Machine-learning estimates for known or invented materials (not first-principles results).

* Sr₂CuP₂O₈ in C2/m, monoclinic, T/K = 300: ML-r²SCAN median vg of heat-carrying phonons 2.73 km s⁻¹
* GaCdAsS in Ama2, orthorhombic, T/K = 300: ML-r²SCAN median vg of heat-carrying phonons 2.16 km s⁻¹